{"compound": "monoclinic NbIrAuZn (010)", "space_group": "Cm, No. 8", "method": "ML-r2SCAN", "work function Φ [eV]": 4.66}